Surrogate-model predictions

ML-estimated HSE06 predicts that In on Ga's site next to Zn on Ga's site in zinc-blende GaSb in F-43m has a binding energy (positive if they attract) (In_Ga(0) + Zn_Ga(-1) → In_Ga–Zn_Ga(-1)) of -0.02 eV.
ML-estimated HSE06 gives a pair made of O-site Cl and In-site Sn in c-In2O3 a binding energy (positive if they attract) (Cl_O(+1) + Sn_In(+1) → Cl_O–Sn_In(+2)) of -0.67 eV.
ML-HSE06 gives a pair made of La-site Ge and O-site N in hexagonal La2O3 a binding energy (positive if they attract) (Ge_La(+1) + N_O(+3) → Ge_La–N_O(+4)) of 1.16 eV.
estimated HSE06 gives a pair made of O-site Te and Al-site Zn in alpha-Al2O3 a binding energy (positive if they attract) (Te_O(+1) + Zn_Al(-1) → Te_O–Zn_Al(0)) of 1.16 eV.
surrogate HSE06 gives a pair made of Hf-site Ta and Zr-site Zn in monoclinic HfZrO4 (hafnium zirconium oxide) in Pc (ordered alloy phase) a binding energy (positive if they attract) (Fermi level at mid-gap) of 0.58 eV.
ML-estimated HSE06 gives a pair made of Sn-site Ga and Sn-site Sc in alpha-SnO in P4/nmm a binding energy (positive if they attract) (Ga_Sn(0) + Sc_Sn(+1) → Ga_Sn–Sc_Sn(+1)) of 0.11 eV.
ML-HSE06 predicts that Mn on Zn's site next to Si on In's site in InGaZnO4 in P2/m (an ordered alloy) has a binding energy (positive if they attract) (Mn_Zn(0) + Si_In(+1) → Mn_Zn–Si_In(+1)) of 0.06 eV.
estimated HSE06 predicts that Ca on Ga's site next to Zn on Ga's site in zinc-blende GaP in F-43m has a binding energy (positive if they attract) (Ca_Ga(-1) + Zn_Ga(-1) → Ca_Ga–Zn_Ga(-2)) of -0.34 eV.
surrogate HSE06 predicts that a pair made of O-site S and Hf-site Y in m-HfO2 has a binding energy (positive if they attract) (S_O(0) + Y_Hf(-1) → S_O–Y_Hf(-1)) of 0.21 eV.
surrogate HSE06 gives a pair made of Ga-site Al and interstitial F in beta-Ga2O3 a binding energy (positive if they attract) (between neutral defects) of 0.12 eV.
ML-HSE06 predicts that interstitial Na next to interstitial O in zinc-blende InP in F-43m has a binding energy (positive if they attract) (between neutral defects) of 0.26 eV.
ML-predicted HSE06 predicts that a pair made of Si-site Al and Si-site Sr in 4H-SiC in P63mc has a binding energy (positive if they attract) (Al_Si(0) + Sr_Si(+1) → Al_Si–Sr_Si(+1)) of 0.76 eV.
estimated HSE06 predicts that a pair made of Ga-site Ca and Ga-site Ta in GaN (gallium nitride) has a binding energy (positive if they attract) (Ca_Ga(-1) + Ta_Ga(+2) → Ca_Ga–Ta_Ga(+1)) of 1.17 eV.
surrogate HSE06 predicts that N on O's site next to interstitial N in alpha-quartz SiO2 in P3221 has a binding energy (positive if they attract) (Fermi level at the valence band's top) of 1.46 eV.
ML-HSE06 gives a pair made of As-site Si and interstitial Ni in GaAs (gallium arsenide) a binding energy (positive if they attract) (Si_As(-1) + Ni_i(0) → Si_As–Ni_i(-1)) of 0.22 eV.
ML-HSE06 predicts that a pair made of a vacant Mg site and a vacant Mg site in MgO (magnesium oxide) has a binding energy (positive if they attract) (Fermi level at mid-gap) of -1.57 eV.
ML-HSE06 gives Au on Si's site next to Be on Si's site in diamond cubic Si in Fd-3m a binding energy (positive if they attract) (Fermi level at mid-gap) of 0.94 eV.
ML-estimated HSE06 gives a pair made of Ce-site Be and interstitial H in cubic CeO2 a binding energy (positive if they attract) (Be_Ce(0) + H_i(+1) → Be_Ce–H_i(+1)) of 1.13 eV.
estimated HSE06 gives a pair made of O-site C and a vacant Cu site in cuprite Cu2O a binding energy (positive if they attract) (between neutral defects) of 1.24 eV.
ML-HSE06 predicts that Sc on Al's site next to Sn on Al's site in wurtzite AlN in P63mc has a binding energy (positive if they attract) (between neutral defects) of 0.22 eV.
surrogate HSE06 gives Te on As's site next to Zr on Al's site in zinc-blende AlAs in F-43m a binding energy (positive if they attract) (Te_As(+1) + Zr_Al(-1) → Te_As–Zr_Al(0)) of 0.8 eV.
ML-HSE06 gives a pair made of a vacant Mo site and interstitial Mn in 2H-MoS2 a binding energy (positive if they attract) (between neutral defects) of 4.21 eV.
ML-estimated HSE06 predicts that a pair made of O-site N and Sn-site Zr in rutile SnO2 has a binding energy (positive if they attract) (between neutral defects) of -0.21 eV.
ML-estimated HSE06 gives P on O's site next to Se on O's site in alpha-quartz GeO2 in P3121 a binding energy (positive if they attract) (Fermi level at mid-gap) of 1.15 eV.
ML-estimated HSE06 predicts that a pair made of O-site Ga and O-site S in zircon-type HfSiO4 has a binding energy (positive if they attract) (between neutral defects) of 1.16 eV.
surrogate HSE06 predicts that a pair made of F-site N and Ca-site Na in fluorite CaF2 has a binding energy (positive if they attract) (between neutral defects) of 2.88 eV.
ML-HSE06 predicts that a pair made of Ge-site Co and Si-site P in zinc-blende SiGe in F-43m (ordered alloy phase) has a binding energy (positive if they attract) (Co_Ge(-1) + P_Si(+1) → Co_Ge–P_Si(0)) of 0.8 eV.
ML-estimated HSE06 predicts that interstitial Co next to interstitial Mn in diamond-cubic Ge in Fd-3m has a binding energy (positive if they attract) (Co_i(+1) + Mn_i(0) + e⁻ → Co_i–Mn_i(0)) of 0.47 eV.